Calculated results with some random noise added

Within approximate HSE06, the C_O-Ga_Al complex in α-Al2O3 is found to have a +3/+2 ionization level above the VBM of 1.89 eV. Within approximate HSE06, a single Cu interstitial immediately neighbouring the S-on-O substitution in α-quartz SiO2 (remark: S_O–Cu_i(+2) is lower with its parts further apart) is found to have a transition level above valence band (+2/+1) of 1.7 eV. The Ga_Hf-H_i complex in HfZrO4 (Pc) (an ordered alloy) was studied in approximate HSE06 (remark: some electrons of Ga_Hf(-3) may be the host's own; the host may rearrange around Ga_Hf(-3)), where its binding energy for E_F pinned at the conduction band's bottom equals -0.57 eV. A Fe_Ga substitution paired with a H_i interstitial in wurtzite GaN (P63mc) was studied in approximate HSE06, where its transition level above valence band (+1/0) equals 1.6 eV. Br interstitial, q = -1 in La2O3 (P-3m1) (hexagonal) was studied in approximate HSE06, where its migration energy (within the (0 0 1) plane) equals 0.81 eV. Sn substituting for Hf next to interstitial Cu in baddeleyite-type HfO2 was studied in approximate HSE06 (remark: some electrons of Sn_Hf–Cu_i(-3) may be the host's own; the host may rearrange around Sn_Hf–Cu_i(-3)), where its pair binding energy for a Fermi level at the conduction band's bottom equals 0.2 eV. Within approximate HSE06, the Si_Al-Zn_Al pair in wurtzite AlN (P63mc) (remark: at or just beyond a band edge in HSE06) is found to have a transition level for 0/-2 relative to the VBM of 5.78 eV. Within approximate HSE06, the C_O substitutional defect as a nearest neighbour of a single Hf atom replacing Ga in monoclinic Ga2O3 (remark: C_O–Hf_Ga(+5) may not be converged; the host may rearrange around C_O–Hf_Ga(+5)) is found to have an energy released by the reaction C_O(+4) + Hf_Ga(+1) → C_O–Hf_Ga(+5) of -2.43 eV. Within approximate HSE06, the first-neighbour pair formed by a single Cl atom replacing Te and the Ga_Cd substitutional defect in zinc-blende CdTe is found to have a binding energy of the 0 complex of 0.79 eV. Within approximate HSE06, the Ga-on-Si substitution and the Ga-on-Si substitution on neighbouring sites in Si-I is found to have a neutral complex dissociation energy of 0.6 eV. As_i^+3 in ZrSiO4 (zircon-type) was studied in approximate HSE06, where its migration enthalpy (along [0 0 1]) equals 1.45 eV. Within approximate HSE06, Ge on Si's site next to interstitial O in 4H-SiC is found to have a pair binding energy (Ge_Si(0) + O_i(0) → Ge_Si–O_i(0)) of -0.05 eV. A Si atom occupying a Ga site beside a N_P substitution in zinc-blende GaP (F-43m) was studied in approximate HSE06, where its defect-pair binding energy for N_P(0) + Si_Ga(+1) → N_P–Si_Ga(+1) equals -0.04 eV. A vacancy of Al next to a vacancy of O in rhombohedral LaAlO3 (R-3c) was studied in approximate HSE06 (remark: the host may rearrange around v_Al–v_O(+1); the host may rearrange around v_Al(-1)), where its binding energy (attraction positive) for v_Al(-1) + v_O(+2) → v_Al–v_O(+1) equals 1.47 eV. Within approximate HSE06, the V_O defect next to H at an interstitial site in wurtzite BeO is found to have a transition level above valence band (-1/-3) of 8.86 eV. Substitutional Cd on the In site and a single Cd atom replacing In side by side in zinc-blende InP was studied in approximate HSE06 (remark: the host may rearrange around Cd_In–Cd_In(+1)), where its ε(+1/-1) − E_V equals 0.07 eV.